According to ML-r2SCAN meta-GGA, Rh4Pd2Be5 (I4mm) has a rms Fermi velocity of 4.7 ×10⁵ m/s.
At the ML-r2SCAN meta-GGA level, Y3CoAu2 (P-3m1) shows a rms Fermi velocity of 4.2 ×10⁵ m/s.
According to ML-r2SCAN meta-GGA, TiCuNi2 (Pmmn) has a rms Fermi velocity of 3.9 ×10⁵ m/s.
According to ML-r2SCAN meta-GGA, NdPd2P2 (I4/mmm) has a rms Fermi velocity of 7.3 ×10⁵ m/s.
At the ML-r2SCAN meta-GGA level, ordered VMnRhGe0.5Si0.5 (P-4m2) shows a rms Fermi velocity of 3.0 ×10⁵ m/s.
According to ML-r2SCAN meta-GGA, SnAl (R-3m) has a rms Fermi velocity of 14 ×10⁵ m/s.
At the ML-r2SCAN meta-GGA level, AgEuSbO4 (Cmcm) shows a rms Fermi velocity of 1.3 ×10⁵ m/s.
According to ML-r2SCAN meta-GGA, Pd5SnMn2 (I4/mmm) has a rms Fermi velocity of 5.2 ×10⁵ m/s.
At the ML-r2SCAN meta-GGA level, CrFe5In6 (Cmmm) shows a rms Fermi velocity of 3.7 ×10⁵ m/s.
At the ML-r2SCAN meta-GGA level, SrB2Sn5 (Ibam) shows a rms Fermi velocity of 7.2 ×10⁵ m/s.
According to ML-r2SCAN meta-GGA, BaMg2Al (Cmcm) has a rms Fermi velocity of 4.6 ×10⁵ m/s.
According to ML-r2SCAN meta-GGA, AgAl5 (I41/acd) has a rms Fermi velocity of 10 ×10⁵ m/s.
According to ML-r2SCAN meta-GGA, AgPtSe3 (C2/m) has a rms Fermi velocity of 3.0 ×10⁵ m/s.
According to ML-r2SCAN meta-GGA, Y4PtGa12 (Im-3m) has a rms Fermi velocity of 6.6 ×10⁵ m/s.
According to ML-r2SCAN meta-GGA, Zr5O2N4 (C2/m) has a rms Fermi velocity of 5.8 ×10⁵ m/s.
According to ML-r2SCAN meta-GGA, CeCuH4 (P21/m) has a rms Fermi velocity of 1.5 ×10⁵ m/s.
According to ML-r2SCAN meta-GGA, Ag2Au6Si (P4/mmm) has a rms Fermi velocity of 10 ×10⁵ m/s.
At the ML-r2SCAN meta-GGA level, Sc42Ni3Mo3Rh7W3 (C2) shows a rms Fermi velocity of 1.3 ×10⁵ m/s.
At the ML-r2SCAN meta-GGA level, TaWIrMn (F-43m) shows a rms Fermi velocity of 3.9 ×10⁵ m/s.
At the ML-r2SCAN+rVV10 level, Ca2AsNb (Pmm2) shows a rms Fermi velocity of 3.4 ×10⁵ m/s.
At the ML-r2SCAN meta-GGA level, SrZn3Fe3Ge5 (P-31m) shows a rms Fermi velocity of 3.2 ×10⁵ m/s.
At the ML-r2SCAN meta-GGA level, CeAl2Zn2Ga (Imma) shows a rms Fermi velocity of 5.2 ×10⁵ m/s.
At the ML-r2SCAN meta-GGA level, Ta4NiRuC (F-43m) shows a rms Fermi velocity of 1.7 ×10⁵ m/s.
According to ML-r2SCAN meta-GGA, La2IrZn3Sn4 (P-4m2) has a rms Fermi velocity of 5.3 ×10⁵ m/s.